{"compound": "amorphous Al2O3 with a crystalline HfZrC2 metal gate", "method": "ML-r²SCAN", "remark": "a learned potential made the glass", "unrelaxed interfacial separation energy per unit area [J/m2]": 1.5}
{"compound": "amorphous ZrO2 with a Ru3Ir metal gate, interfacial oxygen 4.5 nm⁻²", "method": "ML-r²SCAN", "remark": "a learned potential made the glass", "unrelaxed interfacial separation energy per unit area [J/m2]": 2.2}
{"compound": "amorphous SiO2 with an Au3Y metal gate", "method": "ML-r²SCAN", "remark": "a learned potential made the glass", "unrelaxed interfacial separation energy per unit area [J/m2]": 0.9}
{"compound": "amorphous SiO2 with a crystalline MoN metal gate", "method": "ML-r²SCAN", "remark": "a learned potential made the glass", "unrelaxed interfacial separation energy per unit area [J/m2]": 1.1}
{"compound": "Y3Ti on amorphous SiO2", "method": "ML-r²SCAN", "remark": "a learned potential made the glass", "unrelaxed interfacial separation energy per unit area [J/m2]": 3.6}
{"compound": "Ta3Re on amorphous HfO2", "method": "ML-r²SCAN", "remark": "a learned potential made the glass", "unrelaxed interfacial separation energy per unit area [J/m2]": 3.4}
{"compound": "W3Bi on amorphous Al2O3 with 4.5 O/nm² between them", "method": "ML-r²SCAN", "remark": "a learned potential made the glass", "unrelaxed interfacial separation energy per unit area [J/m2]": 1.4}
{"compound": "crystalline Ti3YN4 on amorphous ZrO2 with 2 O/nm² between them", "method": "ML-r²SCAN", "remark": "a learned potential made the glass", "unrelaxed interfacial separation energy per unit area [J/m2]": 3.7}
{"compound": "Mo3Si on amorphous ZrO2", "method": "ML-r²SCAN", "remark": "a learned potential made the glass", "unrelaxed interfacial separation energy per unit area [J/m2]": 2.3}
{"compound": "amorphous ZrO2 with a crystalline Ni3Ti metal gate, interfacial oxygen 2 nm⁻²", "method": "ML-r²SCAN", "remark": "a learned potential made the glass", "unrelaxed interfacial separation energy per unit area [J/m2]": 3.9}
{"compound": "amorphous Al2O3 with a crystalline Zr3TiN4 metal gate, interfacial oxygen 2 nm⁻²", "method": "ML-r²SCAN", "remark": "a learned potential made the glass", "unrelaxed interfacial separation energy per unit area [J/m2]": 3.3}
{"compound": "Hf3Lu on amorphous Al2O3", "method": "ML-r²SCAN", "remark": "a learned potential made the glass", "unrelaxed interfacial separation energy per unit area [J/m2]": 3.9}
{"compound": "IrZr on amorphous SiO2", "method": "ML-r²SCAN", "remark": "a learned potential made the glass", "unrelaxed interfacial separation energy per unit area [J/m2]": 2.1}
{"compound": "amorphous ZrO2 with a Ti3Sn metal gate, interfacial oxygen 2 nm⁻²", "method": "ML-r²SCAN", "remark": "a learned potential made the glass", "unrelaxed interfacial separation energy per unit area [J/m2]": 3.6}
{"compound": "amorphous ZrO2 with a crystalline MoTiC2 metal gate", "method": "ML-r²SCAN", "remark": "a learned potential made the glass", "unrelaxed interfacial separation energy per unit area [J/m2]": 1.5}
{"compound": "ZrSi3 on amorphous HfSiO4", "method": "ML-r²SCAN", "remark": "a learned potential made the glass", "unrelaxed interfacial separation energy per unit area [J/m2]": 1.0}